the (110) orthorhombic Hf2O5Zn surface [Cmcm, no. 63] was studied in ML-r²SCAN, where its ionization potential (IP) equals 6.70 eV.